Estimated by a model fitted to DFT

monoclinic HfO2, first-neighbour pair formed by In at a site normally held by Hf and interstitial Ni
functional: ML-estimated HSE06
remark: shallow levels aren't counted
ε(+1/0) above the valence band maximum: 2.51 eV

α-Al2O3, Ta on Al's site next to a vacancy of O
functional: estimated HSE06
energy gain upon Ta_Al(-1) + v_O(0) → Ta_Al–v_O(-1): 2.58 eV

4H-SiC (P63mc), nearest-neighbour pair of Na at an interstitial site and Mg occupying one Si site
functional: surrogate HSE06
remark: shallow levels aren't counted
location of ε(0/-1) above the valence band edge: 0.7 eV

monoclinic ZrO2 (P21/c), magnesium at a zirconium site paired with a V_Zr vacancy
functional: estimated HSE06
pair binding energy (Mg_Zr(-2) + v_Zr(0) → Mg_Zr–v_Zr(-2)): 0.6 eV